formula & symmetry & system & theory & energy required to interchange two atoms on nearby lattice sites [eV] \\
\hline
LiInS2 & Pna21 & Li and In on each other's sites, charge: 0 & ML-DFT (r2SCAN) & 1.11 \\